Machine-learning estimates, not calculations

| formula | method | remark | work of separation [J/m²] |
|---|---|---|---|
| Sr(111) on a VSi2(0001) substrate | surrogate r2SCAN+rVV10 | this method has passed no lab check, and failed one on pairs that react | 1.55 |
| C2/m Pt3Si(11-1) on P21 Te2O5(10-1) | surrogate r2SCAN+rVV10 | this method failed a lab check: work of separation | 1.67 |
| Nb3Te(111) [Pm-3n]/Al(111) [Fm-3m] | surrogate r2SCAN+rVV10 | - | 3.27 |
| TiW(110) [Fd-3m] [bcc (110)]/RuSi(100) [P213] | surrogate r2SCAN+rVV10 | this method failed a lab check: work of separation | 4.7 |
| NiSb(10-10) [P63/mmc]/YAg(100) [Pm-3m] | surrogate r2SCAN+rVV10 | - | 2.55 |
| R-3m RbPrSe2(0001) on P-3m1 Ho2O2Se(0001) | surrogate r2SCAN+rVV10 | - | 0.22 |
| Nb5Ge3(101) [I4/mcm]/Na(110) [Im-3m] | surrogate r2SCAN+rVV10 | - | 1.3 |
| Tl(0001) [P63/mmc]/Ba2ZnBi2(010) [Ibam] | surrogate r2SCAN+rVV10 | this method failed a lab check: work of separation | 0.69 |
| I-43d Cu15Si4(110) on Pm-3m CoAl(110) | surrogate r2SCAN+rVV10 | - | 3.43 |
| TiGe2(010) [Fddd]/NdB6(111) [Pm-3m] | surrogate r2SCAN+rVV10 | - | 1.61 |
| SrF2(111) [Fm-3m]/BaTe(100) [Fm-3m] | surrogate r2SCAN+rVV10 | - | 0.38 |
| Cs2PtC2(10-10) [P-3m1]/Ge(110) [Fd-3m] | surrogate r2SCAN+rVV10 | - | 0.44 |
| Na2O(111) [Fm-3m]/K2S(111) [Fm-3m] | surrogate r2SCAN+rVV10 | - | 0.31 |
| Pt2Si(112) [I4/mmm]/Nb3Sn(100) [Pm-3n] | surrogate r2SCAN+rVV10 | - | 3.68 |
| Ba3In2O6(001) [I4/mmm]/AuBr(001) [P42/ncm] | surrogate r2SCAN+rVV10 | - | 0.3 |
| P6/mmm YSi2(10-10) on P-3m1 Ag2F(10-10) | surrogate r2SCAN+rVV10 | - | 1.97 |